Surrogate-model predictions

hexagonal titanium(0001)/tetragonal SmSF(001) interface; ML-estimated r2SCAN+rVV10 (remark: this method failed a lab check: work of separation); work of separation 2.56 J/m²
Fd-3m LiZn(111) on Pm-3m TiRu(111); ML-estimated r2SCAN+rVV10; work of separation 3.65 J/m²
magnesium(0001)/TiAl-terminated Ti$_{3}$AlC(111) stack; ML-estimated r2SCAN+rVV10 (remark: this method has passed no lab check, and failed one on pairs that react); work of separation 2.21 J/m²
monoclinic vanadium pentoxide (001)/orthorhombic silver thiophosphate (100) interface; ML-estimated r2SCAN+rVV10; work of separation 0.38 J/m²
Fm-3m Cu(111) on R-3m CuGaO2(11-20); ML-estimated r2SCAN+rVV10 (remark: this method failed a lab check: work of separation); work of separation 1.63 J/m²
I41/amd WB(112) on I4/mmm Ca4As2O(001); ML-estimated r2SCAN+rVV10 (remark: this method failed a lab check: work of separation); work of separation 1.63 J/m²
ruthenium(0001)/ditungsten carbide (101) stack; ML-estimated r2SCAN+rVV10 (remark: this method has passed no lab check, and failed one on pairs that react); work of separation 4.87 J/m²
orthorhombic Ge$_{2}$ON$_{2}$(110)/hexagonal boron nitride (0001) interface; ML-estimated r2SCAN+rVV10; work of separation 0.44 J/m²
R-3m Bi3Se4(0001) on Pm-3m NdB6(111); ML-estimated r2SCAN+rVV10; work of separation 0.61 J/m²
rhombohedral NaRhO$_{2}$(0001)/hexagonal tungsten disulfide (0001) interface; ML-estimated r2SCAN+rVV10; work of separation 0.69 J/m²
orthorhombic Na$_{3}$AgO$_{2}$(011)/tetragonal strontium orthotitanate (110) interface; ML-estimated r2SCAN+rVV10; work of separation 1.06 J/m²
hexagonal cadmium(10$\bar{1}$0)/fcc copper(110) interface; ML-estimated r2SCAN+rVV10; work of separation 2.37 J/m²